Estimates, from a fitted model

Columns: ML-estimated Debye temperature [K]; ML-estimated bulk modulus [GPa]
K$_{2}$CaBi$_{3}$S$_{12}$O$_{18}$: 267 31
Ca$_{2}$CuO$_{6}$W (space group I4/m, #87): 413 140
GeCo$_{3}$N: 365 200
P$_{0.5}$Pt$_{0.5}$ (space group Fm$\bar{3}$m, #225): 243 180
Fe$_{1.8}$Al$_{0.2}$O$_{3}$: 587 210
SmCoIrO: 256 160
Cr4Se3: 284 68
NbBrTiVZr: 299 100
Nb0.83Hf0.17: 236 150
AlGe3: 325 68
SrIn3: 191 39
VSrO$_{2}$: 519 130
B2.45Mo5P0.55: 511 290
BaSnNi: 194 44
CEr3P2Si18V22: 603 170
Ba$_{5}$Ga$_{4}$Bi$_{5}$: 154 34
PtScTe: 231 90
LaIrC4Ge2: 319 110
Ni$_{15}$Pt$_{2}$Se$_{15}$ (space group Pm$\bar{3}$m, #221): 283 110
Co$_{0.15}$V$_{0.85}$Pd$_{2}$: 356 190
SnSb$_{0.75}$Cl$_{0.25}$: 182 46
Ni$_{4}$Sb$_{9.7}$Sn$_{2.3}$: 237 80
Li$_{4}$YSi$_{3}$NiAu$_{2}$: 343 80
EuPt$_{1.02}$Si$_{0.98}$: 218 90
RuSn: 301 140
Al0.45Mo0.55: 504 190
Ti$_{3}$Al$_{0.53}$Ga$_{0.47}$: 464 110
YBe$_{13}$: 1009 110
Zr$_{0.79}$Ta$_{0.21}$: 178 100
W3In7: 250 100
MnH4: 537 46
GeOs$_{3}$: 307 320